Surrogate-model predictions

{"compound": "TiSi₂(021) (Cmcm)/RbTmS₂(0001) (R3̄m) stack", "method": "ML-r2SCAN+rVV10", "remark": "this method failed a lab check: work of separation", "W_sep [J/m2]": 0.34}
{"compound": "ZrSiS(001) (P4/nmm)/YSi₂(101) (I4₁/amd) stack", "method": "ML-r2SCAN+rVV10", "W_sep [J/m2]": 0.95}
{"compound": "Pd₂Si(101̄0) (P6̄2m)/Rb₂TeCl₆(111) (Fm3̄m) stack", "method": "ML-r2SCAN+rVV10", "remark": "this method failed a lab check: work of separation", "W_sep [J/m2]": 0.49}
{"compound": "Co(0001)/MgB-terminated MgB₂(101̄4) (aluminium diboride type)", "method": "ML-r2SCAN+rVV10", "remark": "this method has passed no lab check, and failed one on pairs that react", "W_sep [J/m2]": 3.16}